formula & space group & system & theory & remark & result \\
\hline
HoZrSi$_2$B$_2$C$_4$ & #127 & - & ML-r²SCAN & - & plasma energy ħω_p 4.23 eV \\
interface between TiN (001) and Hf-terminated orthorhombic perovskite-type SrHfO$_3$ (010) & - & - & ML-r2SCAN+rVV10 & this method failed a lab check & W$_{sep}$ 2.20 J/m^2 \\
scandium & #191 & Ru as a dilute alloying solute & ML-r²SCAN & - & impurity solution energy relative to its pure element -0.56 eV \\
MgZrN$_2$ & #166 & zirconium-site erbium & ML-r2SCAN with HSE06 band edges & further charges may be stable; 4f levels left out & (0/−) acceptor level above the valence band 0.00 eV \\
ML PbI$_2$/Tl (0001) interface & - & - & ML-r2SCAN+rVV10 with HSE06 band edges & this method failed a lab check & n-type Schottky barrier height -0.43 eV \\
LiIr & P63/mmc & Ir and Li on each other's sites, charge: 0 & ML-r²SCAN & - & total energy change on exchanging the positions of two nearby atoms 2.23 eV \\
Ti2Fe & Fd-3m & - & ML-r²SCAN & - & plasma energy ħω_p 1.95 eV \\
UBa2Na3S6 & C2/m, monoclinic & - & ML-r2SCAN+rVV10 & - & electron effective mass 8.4 m_0 \\
SiGe (110)/TiSi interface & - & - & ML-r²SCAN & - & interface energy per unit area 1.42 J/m^2 \\
amorphous 54.8Al$_2$O$_3$–38.7HfO$_2$–6.5La$_2$O$_3$ (mol%) & - & - & ML-r2SCAN+rVV10 & a learned potential made the glass & formation energy E$_f$ -3.41 eV per atom \\
BeSnAsP & I212121 & Tb on Sn's site & ML-HSE06 & further charges may be stable; 4f levels left out & (0/−) acceptor level above the valence band 0.04 eV \\
Mo4H8CrNaO4 & C2/c & - & ML-r2SCAN and r2SCAN+rVV10 & - & clamped-ion dielectric permittivity ε(∞) 6.62 \\
Ba$_2$Mg$_2$Te$_3$S$_3$ & #62 & - & ML-HSE06 + SOC & - & hole effective mass 0.59 m_0 \\
Na$_4$LaCe$_3$S$_8$ & #166 & missing sodium atom & ML-r2SCAN+rVV10 with HSE06 band edges & further charges may be stable & (0/−) acceptor level above the valence band 0.95 eV \\
Pa-3 PdAs2(110) on P-31m CdAs2O6(10-10) & - & - & ML-r2SCAN+rVV10 with HSE06 band edges & this method failed a lab check & n-type Schottky barrier height 0.45 eV \\
InAlP$_2$ (001)/ReB$_2$ interface & - & - & ML-r2SCAN with HSE06 band edges & this method failed a lab check & n-type Schottky barrier height 1.01 eV \\